Surrogate-model predictions

[ML-estimated r2SCAN+rVV10] P63/mmc Be(0001) on Cc BiScO3(010) (remark: this method failed a lab check: work of separation): interfacial work of separation = 2.2 J/m2
[ML-estimated r2SCAN+rVV10] Ba3SnO(100) deposited on NbPd3(001): interfacial work of separation = 2.3 J/m2
[ML-estimated r2SCAN+rVV10] Ni3Si(111) deposited on TaO2(100): interfacial work of separation = 1.7 J/m2
[ML-estimated r2SCAN+rVV10] YSi(001) deposited on LaScO3(100) (remark: this method failed a lab check: work of separation): interfacial work of separation = 1.4 J/m2
[ML-estimated r2SCAN+rVV10] Pmmn RuB2(110) on R-3m B6As(01-12) (remark: this method failed a lab check: work of separation): interfacial work of separation = 3.4 J/m2
[ML-estimated r2SCAN+rVV10] Pnma Sb2Se3(101) on P4/nmm BaZrN2(001): interfacial work of separation = 0.5 J/m2
[ML-estimated r2SCAN+rVV10] YAg(100) deposited on triclinic HfZrO4(001) [baddeleyite (001)] (remark: this method failed a lab check: work of separation): interfacial work of separation = 3.2 J/m2
[ML-estimated r2SCAN+rVV10] CoAl(110)/LiYF4(112) (scheelite structure) interface (remark: this method failed a lab check: a work of adhesion's change between two substrates): interfacial work of separation = 0.5 J/m2
[ML-estimated r2SCAN+rVV10] P63/mmc AuSn(10-10) on I4/mcm V5Si3(110): interfacial work of separation = 2.7 J/m2
[ML-estimated r2SCAN+rVV10] Al(001)/MgF2(100) (rutile structure) interface (remark: this method failed a lab check: a work of adhesion's change between two substrates): interfacial work of separation = 0.2 J/m2
[ML-estimated r2SCAN+rVV10] P41212 Ti5Si4(001) on Pnma SrCaSi(100) (remark: this method failed a lab check: work of separation): interfacial work of separation = 1.8 J/m2
[ML-estimated r2SCAN+rVV10] Ni3Si(111) deposited on TmIn3(111): interfacial work of separation = 2.8 J/m2
[ML-estimated r2SCAN+rVV10] LiTl(111) deposited on IrSi(101): interfacial work of separation = 1.9 J/m2
[ML-estimated r2SCAN+rVV10] V2AlC(0001) deposited on HoRh(110): interfacial work of separation = 3.8 J/m2
[ML-estimated r2SCAN+rVV10] TaC(100) deposited on VH2(110): interfacial work of separation = 2.4 J/m2
[ML-estimated r2SCAN+rVV10] Pm-3m CoAl(110) on Immm V3B4(001): interfacial work of separation = 4.3 J/m2